Estimates, from a fitted model

# ML-estimated second-order elastic constant C11 [GPa]; ML-estimated volume per atom [Å^3]; ML-estimated melting temperature T_m [kelvin]; ML-estimated enthalpy of formation ΔH_f [eV/atom]; ML-estimated θ_D [K]
Zn3Al2Si3O12: 294 9.5 1778 -2.88 680
ErMnSi4: 256 15.4 1544 -0.45 520
Gd3Ga7Ag2: 144 19.5 1249 -0.57 270
Er2C2O7: 233 11.4 1517 -2.77 440
Mg0.97Mn0.03H2O2: 158 8.2 1000 -1.90 570
Fe0.45Ni0.55: 234 11.5 1616 -0.06 420
LiBrO3: 67 13.3 567 -0.74 320
Mg0.99Hg0.01O2H2: 156 8.3 1011 -1.90 560
VNPt: 417 11.3 1764 -0.70 420
Mn2.43Co0.47Ca0.12Al1.98Si2.4Ge0.6O12: 294 9.9 1655 -2.83 690
Fe2BI3O12: 91 13.5 884 -1.03 310
DyAl4Bi2Pd: 117 22 1120 -0.47 240
YbB2Fe2O: 320 10.5 1798 -1.14 460
GdSbO4: 242 13.1 2047 -2.66 410
CrGe0.06Si1.94: 374 12.0 1709 -0.28 780
CrSnPd: 148 17.8 1256 -0.30 230